Task: estimate the ML-DFT-r2SCAN result for Pt5As2 [C2/c].
Answer: imaginary part of the interband dielectric function at 0.5 eV 77

Task: estimate the ML-DFT-r2SCAN result for TaRuCo2 [P4/mmm].
Answer: imaginary part of the interband dielectric function at 0.5 eV 53

Task: estimate the ML-r2SCAN+rVV10 result for Ca2ZnSbN [P4/mmm].
Answer: imaginary part of the interband dielectric function at 0.5 eV 2.81

Q: What does ML-DFT-r2SCAN give for CaAg2Au4Zn [P3m1]?
A: The imaginary part of the interband dielectric function at 0.5 eV is 92.